Machine-learning estimates, not calculations

{"compound": "HfTe3(001)/Ta2AlC(0001)", "method": "ML-r²SCAN+rVV10", "ideal work of separation [J/m²]": 2.14}
{"compound": "Ni5Ge3(110)/Pd(110)", "method": "ML-r²SCAN+rVV10", "ideal work of separation [J/m²]": 4.15}
{"compound": "P4/mmm CuAu(001) on P42/mnm RuO2(110)", "method": "ML-r²SCAN+rVV10", "ideal work of separation [J/m²]": 2.46}
{"compound": "YSi(001)/CoAl(100)", "method": "ML-r²SCAN+rVV10", "ideal work of separation [J/m²]": 4.16}
{"compound": "P4mm BaTiO3(210) on F-43m CdSe(110)", "method": "ML-r²SCAN+rVV10", "ideal work of separation [J/m²]": 0.78}
{"compound": "TiAl3(101)/Sr2TiO4(001)", "method": "ML-r²SCAN+rVV10", "remark": "this method failed a lab check: work of separation", "ideal work of separation [J/m²]": 1.14}
{"compound": "I4/mmm Mn2Au(110) on Im-3m V(111)", "method": "ML-r²SCAN+rVV10", "ideal work of separation [J/m²]": 3.65}
{"compound": "P21/m HfS3(001) on P-4m2 AlInP2(100) [zincblende (110)]", "method": "ML-r²SCAN+rVV10", "ideal work of separation [J/m²]": 0.26}